Surrogate-model predictions

Task: estimate the surrogate hybrid DFT (HSE06) result for a substitutional Lu impurity at the Hf site adjacent to F in an interstitial position in o-HfO2 (Pca2_1, orthorhombic).
Answer: pair binding energy for Fermi energy at the conduction band edge (positive if bound) 0.17 eV